Machine-learning estimates, not calculations

P6/mmm YSi2(10-10) on R-3m Sr2NBr(0001) / ML-r²SCAN+rVV10 (remark: this method failed a lab check: work of separation) / work of separation 0.28 J/m²
P63mc MoN(10-10) deposited on R-3m SrCN2(01-12) / ML-r²SCAN+rVV10 (remark: this method failed a lab check: work of separation) / work of separation 1.58 J/m²
Pm-3m YPt3(100) deposited on Cmcm VB(010) / ML-r²SCAN+rVV10 / work of separation 6.19 J/m²
P4/mbm Hf3Ge2(110) on P63/mmc K3P(10-10) / ML-r²SCAN+rVV10 (remark: this method failed a lab check: work of separation) / work of separation 1.51 J/m²
P-3m1 Ba5Nb4O15(0001) deposited on P-3m1 MgCl2(0001) / ML-r²SCAN+rVV10 / work of separation 0.28 J/m²
I4/mmm WSi2(001) deposited on Cmcm ScGe(111) / ML-r²SCAN+rVV10 / work of separation 2.44 J/m²
Fm-3m NaBr(100) deposited on Pmn21 Ag3PS4(100) / ML-r²SCAN+rVV10 / work of separation 0.28 J/m²
Im-3m V(110) deposited on I-42d AgAlTe2(103) / ML-r²SCAN+rVV10 (remark: this method failed a lab check: work of separation) / work of separation 2.37 J/m²
Pa-3 PdAs2(100) on Pm-3m TiRu(100) / ML-r²SCAN+rVV10 / work of separation 3.51 J/m²
F-43m GaP(100) deposited on I4/mmm Sr4As2O(001) / ML-r²SCAN+rVV10 / work of separation 1.2 J/m²
Im-3m Fe(110) deposited on Fddd Ag2SO4(011) / ML-r²SCAN+rVV10 (remark: this method failed a lab check: work of separation) / work of separation 1.47 J/m²
I4/mcm Fe2B(001) on I-42m NiSi3P4(102) / ML-r²SCAN+rVV10 (remark: this method failed a lab check: work of separation) / work of separation 3.05 J/m²